ML-r2SCAN gives Ba3Ti3V2O3F18 [C2/c] an effective mass of electrons of 26.6 m_0.
ML-r2SCAN gives copper fluoride (CuF2) [#225] (remark: without LO-TO splitting) a maximum zone-center phonon frequency (no LO-TO splitting) of 434 cm^-1.
ML-HSE06+D3 predicts that CdCaS2 [R-3m] has a predicted electronic band gap of 3.18 eV.
ML-r2SCAN predicts that the (100) facet of scandium tungsten nitride (ScWN3) [#33] has a valence band maximum below the vacuum level of 5.89 eV.